# Machine-learning estimates for real and hypothetical materials (not first-principles results)

At the ML-r²SCAN shifted to the HSE06 gap level, IrSbSe (space group Pca2<sub>1</sub>) shows a constringence of 6.8.
At the ML-r²SCAN+rVV10 shifted to the HSE06 gap level, Sn2EuI6 (space group C2/m) shows a constringence of 12.2.
According to ML-r²SCAN shifted to the HSE06 gap with spin–orbit coupling, ordered RbBr<sub>0.5</sub>Cl<sub>0.5</sub> (space group R-3m) has a constringence of 41.9.
According to ML-r²SCAN+rVV10 shifted to the HSE06 gap, Sr2Sn(OH)8 (space group P21/c) has a constringence of 61.6.